Surrogate-model predictions

{"compound": "α-Al2O3", "space_group": "R-3c", "system": "interstitial Cu next to interstitial Na", "method": "ML-DFT-HSE06", "binding energy Eb for neutral pair from neutral constituents (positive = bound) [eV]": 2.53}
{"compound": "Ge", "system": "Cu–Li defect pair (Cu_i–Li_i)", "method": "surrogate DFT-HSE06", "binding energy Eb for EF at midgap (positive = bound) [eV]": -0.13}
{"compound": "HfO2", "space_group": "Pca2_1, orthorhombic", "system": "K–Re defect pair (K_Hf–Re_Hf)", "method": "ML-estimated DFT-HSE06", "binding energy Eb for K_Hf′′′ + Re_Hf′′′ -> (K_Hf–Re_Hf)′′′′′′ (positive = bound) [eV]": -0.97}
{"compound": "tungstenite (WS2)", "space_group": "P6_3/mmc, hexagonal", "system": "P–Si defect pair (P_S–Si_S)", "method": "ML-predicted DFT-HSE06", "binding energy Eb for P_S′ + Si_S′ -> (P_S–Si_S)′′ (positive = bound) [eV]": -0.18}
{"compound": "MgO", "system": "Cl at an interstitial site neighboring vanadium at an interstitial site", "method": "ML-estimated DFT-HSE06", "binding energy Eb for EF at the VBM (positive = bound) [eV]": -0.9}
{"compound": "InGaZnO4", "space_group": "P2/m, monoclinic", "system": "Al–As defect pair (Al_Ga–As_In), atomically ordered alloy", "method": "ML-estimated DFT-HSE06", "binding energy Eb for neutral pair from neutral constituents (positive = bound) [eV]": 0.03}
{"compound": "rutile SnO2", "space_group": "P4_2/mnm, tetragonal", "system": "Ag–Ga defect pair (Ag_Sn–Ga_Sn)", "method": "ML-predicted DFT-HSE06", "binding energy Eb for Ag_Sn^× + Ga_Sn^× -> (Ag_Sn–Ga_Sn)^× (positive = bound) [eV]": 0.96}
{"compound": "4H-SiC", "system": "Ga on C's site next to Mn on C's site", "method": "surrogate DFT-HSE06", "binding energy Eb for Ga_C^• + Mn_C^•• -> (Ga_C–Mn_C)^••• (positive = bound) [eV]": 0.63}
{"compound": "hexagonal BN", "system": "Ba–Ti defect pair (Ba_B–Ti_B)", "method": "estimated DFT-HSE06", "binding energy Eb for Ba_B^• + Ti_B^• -> (Ba_B–Ti_B)^•• (positive = bound) [eV]": 0.62}
{"compound": "hafnon (HfSiO4)", "system": "Nb–vacancy defect pair (Nb_Hf–V_Hf)", "method": "estimated DFT-HSE06", "binding energy Eb for Nb_Hf′ + V_Hf′′′′ -> (Nb_Hf–V_Hf)′′′′′ (positive = bound) [eV]": -1.09}
{"compound": "bixbyite In2O3", "space_group": "Ia-3, cubic", "system": "Ti–Cr defect pair (Ti_In–Cr_i)", "method": "ML-DFT-HSE06", "binding energy Eb for Ti_In^• + Cr_i^• -> (Ti_In–Cr_i)^•• (positive = bound) [eV]": -0.18}
{"compound": "α-quartz SiO2", "system": "Cu–K defect pair (Cu_i–K_i)", "method": "estimated DFT-HSE06", "binding energy Eb for Cu_i^• + K_i^• -> (Cu_i–K_i)^•• (positive = bound) [eV]": -0.91}
{"compound": "baddeleyite (ZrO2)", "system": "I–H defect pair (I_O–H_i)", "method": "ML-DFT-HSE06", "binding energy Eb for I_O′ + H_i′ -> (I_O–H_i)′′ (positive = bound) [eV]": 0.33}
{"compound": "monoclinic Ga2O3", "system": "Mg–Mn defect pair (Mg_Ga–Mn_Ga)", "method": "estimated DFT-HSE06", "binding energy Eb for Mg_Ga′ + Mn_Ga′ -> (Mg_Ga–Mn_Ga)′′ (positive = bound) [eV]": -0.47}
{"compound": "rutile TiO2", "system": "Ag–F defect pair (Ag_Ti–F_O)", "method": "ML-estimated DFT-HSE06", "binding energy Eb for EF at midgap (positive = bound) [eV]": 0.36}
{"compound": "wurtzite AlN", "space_group": "P63mc", "system": "Be on Al's site next to interstitial Cl", "method": "ML-DFT-HSE06", "binding energy Eb for Be_Al′ + Cl_i^• -> (Be_Al–Cl_i)^× (positive = bound) [eV]": 1.8}
{"compound": "zinc-blende GaSb", "space_group": "F-43m", "system": "C on Sb's site next to interstitial Ni", "method": "ML-estimated DFT-HSE06", "binding energy Eb for EF at midgap (positive = bound) [eV]": 0.25}
{"compound": "GaAs", "system": "Be–W defect pair (Be_Ga–W_Ga)", "method": "ML-estimated DFT-HSE06", "binding energy Eb for Be_Ga′ + W_Ga^• -> (Be_Ga–W_Ga)^× (positive = bound) [eV]": 0.3}
{"compound": "zinc blende Si0.5Ge0.5", "system": "Al–O defect pair (Al_Si–O_i), atomically ordered alloy", "method": "estimated DFT-HSE06", "binding energy Eb for EF at midgap (positive = bound) [eV]": 0.17}
{"compound": "C", "space_group": "Fd-3m, cubic", "system": "Be–Be defect pair (Be_C–Be_i)", "method": "estimated DFT-HSE06", "binding energy Eb for Be_C′′ + Be_i^• -> (Be_C–Be_i)′ (positive = bound) [eV]": 3.5}
{"compound": "hexagonal La2O3", "space_group": "P-3m1", "system": "Cu on La's site next to Zr on La's site", "method": "ML-predicted DFT-HSE06", "binding energy Eb for Cu_La′ + Zr_La^• -> (Cu_La–Zr_La)^× (positive = bound) [eV]": 0.49}
{"compound": "ordered Hf0.5Zr0.5O2", "space_group": "Pc, monoclinic", "system": "Mn–Ti defect pair (Mn_Zr–Ti_Zr), atomically ordered alloy", "method": "surrogate DFT-HSE06", "binding energy Eb for neutral pair from neutral constituents (positive = bound) [eV]": 0.14}
{"compound": "alpha-quartz GeO2", "system": "Li–P defect pair (Li_Ge–P_Ge)", "method": "estimated DFT-HSE06", "binding energy Eb for neutral pair from neutral constituents (positive = bound) [eV]": 5.36}
{"compound": "wurtzite GaN", "space_group": "P63mc", "system": "O on N's site next to W on Ga's site", "method": "ML-DFT-HSE06", "binding energy Eb for EF at the CBM (positive = bound) [eV]": 0.61}
{"compound": "cubic Y2O3", "system": "Zn–N defect pair (Zn_Y–N_i)", "method": "ML-predicted DFT-HSE06", "binding energy Eb for neutral pair from neutral constituents (positive = bound) [eV]": 2.7}
{"compound": "Si", "system": "Ag–Ni defect pair (Ag_Si–Ni_i)", "method": "ML-estimated DFT-HSE06", "binding energy Eb for neutral pair from neutral constituents (positive = bound) [eV]": 0.8}
{"compound": "2H-WSe2", "system": "F–Ga defect pair (F_Se–Ga_W)", "method": "ML-DFT-HSE06", "binding energy Eb for F_Se^× + Ga_W′′ -> (F_Se–Ga_W)′′ (positive = bound) [eV]": 1.74}
{"compound": "cubic Sc2O3", "space_group": "Ia-3, cubic", "system": "scandium divacancy (V_Sc–V_Sc)", "method": "ML-predicted DFT-HSE06", "binding energy Eb for V_Sc^× + V_Sc^× -> (V_Sc–V_Sc)^× (positive = bound) [eV]": 1.58}